Neural-network predictions for possibly hypothetical materials (not first-principles results).

Os(0001)/La2SiO5(−101) (X1 oxyorthosilicate type) interface by ML-r²SCAN+rVV10 (remark: this method failed a lab check) -> W_sep 1.2 J/m2
Ni(111)/HfN(110) (rock salt type) interface by ML-r²SCAN+rVV10 (remark: this method failed a lab check) -> W_sep 3.9 J/m2